# Output of a DFT surrogate for materials that may not exist

Q: What does ML-r2SCAN give for orthorhombic SrCuPtBi (Imm2)?
A: The reflectance (633 nm) is 50.5 %.

Q: What does ML-r2SCAN give for hexagonal Hf₂CrAl₃ (P6₃/mmc)?
A: The reflectance (633 nm) is 54.8 %.

Q: What does ML-r2SCAN give for tetragonal PtSnLaZn (P4mm)?
A: The reflectance (633 nm) is 53.9 %.

Task: estimate the ML-r2SCAN result for Ba2IrAgTa (P4/mmm).
Answer: reflectance (633 nm) 45.9 %

Q: What does ML-r2SCAN give for trigonal SrCaPd₂As₂ (P3m1)?
A: The reflectance (633 nm) is 41.1 %.

Task: estimate the ML-r2SCAN result for orthorhombic Sr₃LaMg₈ZnFe₃Rh₄ (Imm2).
Answer: reflectance (633 nm) 57.6 %

Q: What does ML-r2SCAN give for orthorhombic ZrMg₂Ru (Cmcm)?
A: The reflectance (633 nm) is 53.6 %.

Q: What does ML-r2SCAN+rVV10 give for orthorhombic Si₅PtBi₂ (Pbam)?
A: The reflectance (633 nm) is 55.6 %.